Surrogate-model predictions for materials that may not exist.

ML-r2SCANh predicts that nickel rhodium telluride (Ni2Rh2Te) (#164) has a predicted band gap of 0.00 eV.
ML-r2SCAN predicts that MnLa2AsC (#88) has a predicted band gap of 0.00 eV.
ML-r2SCAN gives intermetallic ScPd4Mn (#65) a predicted band gap of 0.00 eV.
ML-r2SCAN predicts that intermetallic TiPt3Al2 (#123) has a predicted band gap of 0.00 eV.
ML-r2SCAN+rVV10 gives NaCaRhCl6 (P-31c) a predicted band gap of 2.21 eV.
ML-r2SCAN predicts that hafnium zirconium bismuth fluoride (Hf2Zr2Bi2F) (#189) has a predicted band gap of 0.00 eV.
ML-r2SCAN+rVV10 gives Rb3NaPa3S8 (P-1) a predicted band gap of 0.32 eV.
ML-r2SCAN gives La5Zn6Co5Sn2 (C2/m) a predicted band gap of 0.00 eV.